Approximate values from a learned model for real and hypothetical materials (not simulated directly).

ML-r²SCAN run on Zn6InSb8 [R-3] finished: formation energy from the elements = 0.02 eV/atom
ML-r2SCAN with HSE06 band edges run on LaInO₃ [Pnma], antisite lanthanum on the indium sublattice (La_In), in the growth environment that most promotes this defect (remark: further charges may be stable) finished: energy of defect formation with the Fermi level at the gap centre = 1.19 eV
ML-r2SCAN+rVV10 with HSE06 band edges run on K₃Cu₅SiGeTe₇ [C2/m], nitrogen atom occupying a tellurium lattice site (N_Te), in the growth environment that most promotes this defect (remark: further charges may be stable) finished: energy of defect formation with the Fermi level at the gap centre = 2.97 eV
ML-r²SCAN run on Ti9Re4B [P63/mmc] finished: shear elastic modulus = 68 GPa